Values estimated by a neural network for real and hypothetical materials.

When C10H18Se4Sn2 [P-1] is calculated with ML-r2SCAN+rVV10, the Poisson ratio is 0.292. We ran ML-r²SCAN on Ba7Ir(BO3)6 [#148] and found that its Poisson ratio is 0.313. We ran ML-r²SCAN on Sc4Nb2RuIn [#166] and found that its Poisson ratio is 0.335. We ran ML-r²SCAN on NaLuTiO4 [#57] and found that its Poisson ratio is 0.290. When C3H4CuN7O [P-1] is calculated with ML-r2SCAN+rVV10, the Poisson ratio is 0.308. We ran ML-r²SCAN on Ca2Ga4Si3Ge [Imm2] and found that its Poisson ratio is 0.346. We ran ML-r²SCAN on SrLa3Cu [#11] and found that its Poisson ratio is 0.280. We ran ML-r²SCAN on Co3Ge4Ru3Rh2 [#1] and found that its Poisson ratio is 0.332. When Zr5MnAs2 [#150] is calculated with ML-r²SCAN, the Poisson ratio is 0.273. When Au3Zn [#221] is calculated with ML-r²SCAN, the Poisson ratio is 0.440. When ZrNiPdAl [#216] is calculated with ML-r²SCAN, the Poisson ratio is 0.418. We ran ML-r2SCAN+U on BaMnCr2O8 [#164] and found that its Poisson ratio is 0.337.